formula, functional, remark, estimated Tauc gap [eV]
"a-W–Sb–Te–Se (43 at.% W, 6 at.% Sb, 30 at.% Te and 21 at.% Se)", ML-r2SCAN with HSE06's shift, a learned potential made the glass; this method failed a lab check, 1.58